orthorhombic Cs2SrHg2TeSe3 [P2_12_12_1] by ML-r2SCAN+rVV10 => magnetization M 0.000 Bohr magnetons per atom
monoclinic Hf2Al3V4Ga3N3 [Cm] by ML-r²SCAN => ε_2 at 633 nm 21.6
triclinic barium indium oxide (Ba2In2O5) [P-1] by ML-r²SCAN => specific heat capacity at constant volume c_V (T = 298 K) 0.330 kJ/(kg K)
MoO2(010) (P2_1/c) with an Al(111) (Fm-3m) overlayer by ML-r2SCAN+rVV10 => closest atomic contact across the interface 1.79 Å